Rough figures, taken from calculations and perturbed at random

Compound, Case, Method, Remark, Result
monoclinic HfO2, interstitial N directly beside F on the O sublattice, approximate HSE06, F_O–N_i can rearrange into a lower defect; N_i can rearrange into a lower defect, "energy lowering upon pairing, F_O(+1) + N_i(+3) → F_O–N_i(+4) -0.21 eV"
c-Si, O atom at an interstitial site beside substitutional In on the Si sublattice, approximate HSE06, -, charge-neutral pair binding energy 0.14 eV